Machine-learning estimates for real and hypothetical materials

Task: estimate the ML-RPBE result for a (010)-oriented surface of orthorhombic GaPtSi2 (Cmcm, No. 63).
Answer: CO adsorption energy (RPBE) -0.4 eV